{"compound": "LiNiGaS3", "space_group": "P2_12_12_1, no. 19", "system": "point defect Ni(Ga)", "method": "ML-r2SCAN with HSE06 band edges", "remark": "further charges may be stable", "transition level above valence band (0/-1) [eV]": 1.24}
{"compound": "CdScAsS", "space_group": "R3m, no. 160", "system": "point defect Li(Cd)", "method": "ML-r2SCAN+rVV10 with HSE06 band edges", "remark": "further charges may be stable", "transition level above valence band (0/-1) [eV]": 0.00}
{"compound": "LaVO4", "space_group": "I41/amd", "system": "Mg on La's site", "method": "ML-r2SCAN with HSE06 band edges", "remark": "further charges may be stable", "transition level above valence band (0/-1) [eV]": 1.14}
{"compound": "C26H30N4S4", "space_group": "C2, no. 5", "system": "point defect v(N)", "method": "ML-DD-RSH-CAM", "remark": "further charges may be stable", "transition level above valence band (0/-1) [eV]": 3.90}